Rough figures, taken from calculations and perturbed at random

At the approximate DFT-HSE06 level, Ga-vacancy-assisted migration of Ga-site Be in zinc-blende gallium arsenide (4- charge state) (remark: The guest and the vacancy have formal charges of one sign, so they may repel, and be kept together only by the definition) shows an energy barrier for three-dimensional migration of 1.9 eV.
According to approximate DFT-HSE06, the N-vacancy pair (N_O–V_O) in monoclinic hafnium oxide has a (4+/3+) charge transition level above the VBM of 1.77 eV.
At the approximate DFT-HSE06 level, P on Si's site next to a vacancy of C in 3C-SiC [F-43m] shows a (3+/2+) charge transition level above the VBM of 0.58 eV.
At the approximate DFT-HSE06 level, Mg on Al's site next to N on O's site in θ-Al2O3 [C2/m] (remark: Mg_Al–N_O(+3) has rearranged away from the named sites; the host may rearrange around Mg_Al–N_O(+3)) shows a (3+/2+) charge transition level above the VBM of 0.17 eV.
According to approximate DFT-HSE06, the Ge-vacancy pair (Ge_La–V_O) in A-type lanthanum oxide has a (-/3-) charge transition level below the CBM of 0.5 eV.
According to approximate DFT-HSE06, the Cu-H pair (Cu_Zn–Hᵢ) in wurtzite zinc oxide [#186] has a (+/0) charge transition level above the VBM of 1.24 eV.
At the approximate DFT-HSE06 level, the Ge-Mg pair (Ge_Al–Mg_Al) in 2H-aluminum nitride shows an E_bind (Ge_Al⁺ + Mg_Al⁰ → (Ge_Al–Mg_Al)⁺, > 0 is attractive) of 0.51 eV.
At the approximate DFT-HSE06 level, the Be-P pair (Be_C–P_C) in cubic diamond (carbon) shows an E_bind (Be_C⁻ + P_C⁺ → (Be_C–P_C)⁰, > 0 is attractive) of 1.01 eV.
At the approximate DFT-HSE06 level, interstitial B (Bᵢ) diffusion in anatase titanium dioxide (3+ charge state) shows an energy barrier for three-dimensional migration of 1 eV.
According to approximate DFT-r2SCAN, interstitial Mg (Mgᵢ) diffusion in bixbyite indium oxide (2+ charge state) has an energy barrier for three-dimensional migration of 0.78 eV.
According to approximate DFT-HSE06, Zn on Si's site next to interstitial Na in diamond cubic Si [Fd-3m] has an E_bind (Zn_Si⁻ + Naᵢ⁺ → (Zn_Si–Naᵢ)⁰, > 0 is attractive) of 0.82 eV.
According to approximate DFT-HSE06, the Al-La pair (Al_Zr–La_Zr) in HfZrO₄ (HZO) [#7] (alloy with ordered site occupancy) (remark: the host may rearrange around Al_Zr–La_Zr(0)) has a (0/2-) charge transition level above the VBM of 1.63 eV.
According to approximate DFT-HSE06, the O-vacancy pair (O_Se–V_W) in 2H-tungsten diselenide has an E_bind (O_Se⁰ + V_W³⁻ → (O_Se–V_W)³⁻, > 0 is attractive) of 0.95 eV.
At the approximate DFT-HSE06 level, Fe on Ga's site next to Si on Ga's site in wurtzite GaN [P63mc] shows a (+/0) charge transition level above the VBM of 2.39 eV.
According to approximate DFT-HSE06, the C-N pair (C_Ge–N_Ge) in diamond-cubic germanium has an E_bind (C_Ge⁰ + N_Ge⁰ → (C_Ge–N_Ge)⁰, > 0 is attractive) of 0.62 eV.
According to approximate DFT-HSE06, the W-Zn pair (W_In–Zn_Ga) in InGaZnO₄ (IGZO) [#10] (alloy with ordered site occupancy) has an E_bind (Fermi level at the conduction band minimum, > 0 is attractive) of 0.08 eV.
At the approximate DFT-r2SCAN level, O-vacancy-assisted migration of O-site S in β-gallium oxide (neutral charge state) shows an energy barrier for migration along [0 1 0] of 3.21 eV.
According to approximate DFT-HSE06, the Be-Zn pair (Be_Ga–Zn_Ga) in zinc-blende gallium antimonide has an E_bind (Be_Ga⁻ + Zn_Ga⁻ → (Be_Ga–Zn_Ga)²⁻, > 0 is attractive) of -0.09 eV.
At the approximate DFT-r2SCAN level, Co-vacancy-assisted migration of Co-site Ti in hcp cobalt shows an energy barrier for three-dimensional migration of 1.18 eV.
At the approximate DFT-HSE06 level, the Cl-Mg pair (Cl_O–Mg_Zr) in monoclinic zirconia shows an E_bind (Cl_O⁰ + Mg_Zr²⁻ → (Cl_O–Mg_Zr)²⁻, > 0 is attractive) of 1.1 eV.
According to approximate DFT-HSE06, the Al-vacancy pair (Al_Si–V_O) in α-quartz silica has an E_bind (Fermi level at the conduction band minimum, > 0 is attractive) of 0.35 eV.
At the approximate DFT-r2SCAN level, Ti-vacancy-assisted migration of Ti-site Mn in hcp titanium shows an Em in the (0 0 1) plane of 1.03 eV.
At the approximate DFT-HSE06 level, the Zn-H pair (Zn_In–Hᵢ) in zinc-blende indium phosphide shows an E_bind (neutral pair from neutral constituents, > 0 is attractive) of 2.39 eV.
At the approximate DFT-HSE06 level, Cd on Ga's site next to O on P's site in zinc-blende GaP [F-43m] shows a (0/2-) charge transition level above the VBM of 1.78 eV.
At the approximate DFT-HSE06 level, F on O's site next to F on O's site in MgO [Fm-3m] shows an E_bind (F_O⁺ + F_O⁺ → (F_O–F_O)²⁺, > 0 is attractive) of -0.2 eV.
At the approximate DFT-HSE06 level, the N-N pair (N_O–N_O) in rutile germanium dioxide (remark: the host may rearrange around N_O–N_O(+4)) shows a (4+/3+) charge transition level above the VBM of 0.6 eV.
At the approximate DFT-HSE06 level, interstitial He (Heᵢ) diffusion in zircon-type hafnium silicate (neutral charge state) shows an energy barrier for migration along [0 0 1] of 0.22 eV.
According to approximate DFT-HSE06, La on Ca's site next to interstitial F in CaF2 [Fm-3m] has a (+/0) charge transition level above the VBM of 1.21 eV.
At the approximate DFT-r2SCAN level, O-vacancy-assisted migration of O-site Cl in bixbyite scandium oxide (3+ charge state) shows an energy barrier for three-dimensional migration of 2.03 eV.
At the approximate DFT-r2SCAN level, interstitial Fe (Feᵢ) diffusion in rhombohedral lanthanum aluminate (neutral charge state) (remark: At the highest saddle the closed shell isn't the lowest electronic state; If the spin changes on the way, to 2 unpaired electrons, the barrier in r2SCAN could be as low as 1.96 eV; If the spin changes on the way, to 2 unpaired electrons, the barrier in HSE06 could be as low as 1.80 eV) shows an energy barrier for three-dimensional migration of 2.34 eV.
At the approximate DFT-HSE06 level, the P-F pair (P_Ge–Fᵢ) in zinc-blende SiGe (alloy with ordered site occupancy) (remark: F_i can rearrange into a lower defect) shows an E_bind (Fermi level in the middle of the gap, > 0 is attractive) of 0.67 eV.